Estimated by a model fitted to DFT

At the ML-estimated HSE06 level, a complex of an extra F atom between lattice sites and an interstitial Ni atom at nearest-neighbour separation in monoclinic HfO2 shows a pair binding energy at total charge -3 of 0.11 eV.
According to ML-estimated HSE06, the Li_Al substitutional defect adjacent to N substituting for O in α-Al2O3 (remark: shallow levels aren't counted) has a E(0/-1) − E_VBM of 2.38 eV.
At the ML-r2SCAN level, interstitial B atoms in charge state -1 in GeO2 (α-quartz) shows a migration energy of 2.12 eV.
At the ML-estimated HSE06 level, the B_In-Cr_i pair in c-In2O3 shows a fixed-charge binding energy for B_In(+1) + Cr_i(+3) → B_In–Cr_i(+4) of 0.88 eV.
According to estimated HSE06, a N_i interstitial next to interstitial sodium in germanium has a binding energy in the neutral charge state of 1.15 eV.
According to ML-r2SCAN, migration of interstitial S in GaP in F-43m (zinc-blende, charge 0) has a kinetic barrier to long-range diffusion of 0.98 eV.
At the surrogate HSE06 level, the nearest-neighbour pair of Re on the Zr sublattice and the H interstitial in monoclinic ZrO2 shows a binding energy (positive if they attract) (Re_Zr(-1) + H_i(-1) → Re_Zr–H_i(-2)) of 0.34 eV.
According to ML-estimated r2SCAN, S(Si) diffusing via V(Si) in the 0 charge state in SiC in P63mc (4H) has a migration barrier of 5.26 eV.
At the estimated HSE06 level, a complex of In replacing a Ga atom and Ta on the Ga site in wurtzite GaN in P63mc (remark: shallow levels aren't counted) shows a transition level above valence band (+1/0) of 2.99 eV.
At the estimated HSE06 level, tungsten on the molybdenum site beside boron substituting for molybdenum in bulk 2H-MoS2 shows a binding energy (positive if they attract) (B_Mo(-1) + W_Mo(0) → B_Mo–W_Mo(-1)) of -0.1 eV.
At the estimated HSE06 level, the nearest-neighbour configuration of substitutional Cu on the B site and Cd at a site normally held by B in cubic BAs in F-43m shows a binding energy associated with Cd_B(0) + Cu_B(0) → Cd_B–Cu_B(0) of 0.44 eV.
At the ML-predicted HSE06 level, a V_O vacancy next to a Cl_i interstitial in wurtzite ZnO shows a binding energy when E_F lies at mid-gap of 0.11 eV.
According to estimated HSE06, a single Ta atom replacing Sn next to substitutional C on the O site in rutile SnO2 has a binding energy associated with C_O(+6) + Ta_Sn(+1) → C_O–Ta_Sn(+7) of -1.66 eV.
At the ML-estimated HSE06 level, a complex of C substituting for O and Sr on the Al site in rhombohedral perovskite LaAlO3 (remark: shallow levels aren't counted) shows a -1/-2 thermodynamic level (from VBM) of 3.61 eV.
According to estimated r2SCAN, Br hopping via vacancies in YF3 in Pnma (orthorhombic, on F's site, paired with a vacancy of F, charge +1) has a migration barrier of 1.39 eV.
At the estimated HSE06 level, interstitial N beside Si on the N site in wurtzite AlN (remark: shallow levels aren't counted) shows a transition level below conduction band (-1/-2) of 1.83 eV.